At the ML-r²SCAN on a learned potential's paths level, V_Si migration in FeSiY (P-62m, no. 189) (path: the easiest) shows a migration barrier of 1.73 eV. According to ML-r²SCAN on a learned potential's paths, V_Th migration in N9NaSc2Th5 (Cc, no. 9) (ion charge: 2, path: the easiest) has a migration barrier of 2.30 eV. At the ML-r²SCAN on a learned potential's paths level, Au interstitial migration in Au5MgSb (P4/mmm, no. 123) (path: the easiest) shows a migration barrier of 0.19 eV. According to ML-r²SCAN on a learned potential's paths, V_O migration in O3RhZn (R-3, no. 148) (ion charge: -2, path: the easiest) has a migration barrier of 1.11 eV.